Machine-learning estimates, not calculations

{"formula": "YCu₅ (101̄0)/Ir₂Si (100)", "xc": "ML-predicted r2SCAN+rVV10", "work per unit area to separate the interface into two free surfaces [J m-2]": 4.41}
{"formula": "R-3m PtCoO2(0001) on Fm-3m Ag(110)", "xc": "ML-predicted r2SCAN+rVV10", "work per unit area to separate the interface into two free surfaces [J m-2]": 3.31}